Output of a DFT surrogate for materials that may not exist

Compound, Symmetry, Theory, Interband ε2 (1.25 eV)
Sc5Ir6Ga, Immm, ML-r2SCAN meta-GGA, 44
Co2Li3, Imm2, ML-r2SCAN+U, 19